Values estimated by a neural network for known or invented materials.

crystal, space group, system, functional, remark, result
Al₄CdSSb₄, R3m, -, ML-r²SCAN and r²SCAN+rVV10, -, high-frequency relative permittivity 9.1
In₀.₉₃₇₅Ga₀.₀₆₂₅As/In₀.₆₈₇₅Al₀.₃₁₂₅As₀.₇₅Sb₀.₂₅ heterojunction on In₀.₈₇₅Ga₀.₁₂₅As(001), -, -, ML-HSE06+SOC, this method failed a lab check, conduction-band offset (In₀.₆₈₇₅Al₀.₃₁₂₅As₀.₇₅Sb₀.₂₅ minus In₀.₉₃₇₅Ga₀.₀₆₂₅As) 0.47 eV
As₂BeSr₂, Cmc2₁, (130) face, ML-r²SCAN+rVV10, -, ionization potential (IP) 3.37 eV
Ga₃Sb₆Te₂Tl₃Zr₄, P4̄m2, -, ML-DFT-r2SCAN, -, bulk modulus B 62 GPa
FeO₂SeSr₂, Pbca, -, ML-DFT-r2SCAN, -, predicted Eg 1.12 eV
amorphous Zr65Ge35 oxide, -, -, ML-r²SCAN with HSE06's shift, a learned potential made the glass; this method failed a lab check, predicted Tauc bandgap Eg 5.16 eV
Li17Zn15C16, I-43m, "neutral C vacancy, C-rich", ML-DFT-r2SCAN, -, defect formation enthalpy ΔHf 0.68 eV
"Ta₃Ti in contact with a-Al₂O₃, with 4.5 O/nm² at the interface", -, -, ML-DFT-r2SCAN, a learned potential made the glass; this method failed a lab check, "Φm,eff 3.94 eV"
Co2Bi2O7, P21, -, ML-DFT-r2SCAN, -, electron effective mass m* 1.83 m_0
Al₃Li₂MnNaO₇, Cmcm, (130) face, ML-r²SCAN+U, -, surface energy σ 1.23 J m⁻²
P4O3S6, P21/m, (102) surface, ML-r²SCAN+rVV10, -, surface energy σ 0.14 J m⁻²
Co₂Ge₂MoTi, P4̄m2, -, ML-DD-r²SCANH with spin-orbit coupling, -, predicted Eg 0.66 eV
LiNaRb₂Te₂, Ibam, -, ML-r²SCAN+rVV10, -, effective mass (holes) 1.64 m_0
amorphous Ni83Ta9Ti8 oxide, -, -, ML-r²SCAN with HSE06's shift, a learned potential made the glass; this method failed a lab check, predicted Tauc bandgap Eg 4.11 eV
In0.6875Ga0.3125As0.8125P0.1875/Zn0.5625Mg0.4375S0.25Se0.75 on InP(110), -, -, ML-HSE06+SOC, this method failed a lab check, conduction-band offset (Zn₀.₅₆₂₅Mg₀.₄₃₇₅S₀.₂₅Se₀.₇₅ minus In₀.₆₈₇₅Ga₀.₃₁₂₅As₀.₈₁₂₅P₀.₁₈₇₅) 0.61 eV
Se₃₅Ge₃₁Si₂₆Sb₈ glass, -, -, ML-DFT-HSE06, a learned potential made the glass, predicted energy gap excluding band tails 1.71 eV